Task: estimate the ML-r2SCAN result for tetragonal RbAg5Se3 (P4/nbm).
Answer: shear modulus 12.1 GPa